Estimates, from a fitted model

For each compound: ML-estimated atomic volume [Å³ per atom]; ML-estimated total thermal conductivity [W m⁻¹ K⁻¹]
CdAl1.9Ga0.1Se4 [I-4, #82]: 25, 1.66
Rb2Li2Sm4Ta2O13: 14.3, 1.49
Mg2GeS4: 20, 2.12
NiC6S4Br2N2: 20, 2.55
La3Ga4O [I4/mcm, #140]: 22, 7.7
CaClNa2O4P: 14.7, 1.81
MgSnF6: 13.5, 6.3
HfN0.376O0.564: 12.1, 17.0
CsCrAs2S7: 25, 1.10
KSb0.8As0.2S2: 28, 0.95
RbInBP2AgO9: 13.3, 1.58
ZnCrCl6: 23, 1.32
HoAs5: 22, 2.07
Sr2Ca2LuTeRh [I4mm, #107]: 33, 1.72
Ca3Se3P4O16: 13.8, 2.55
Tl2Ni4P3.6As0.4O15: 12.2, 2.79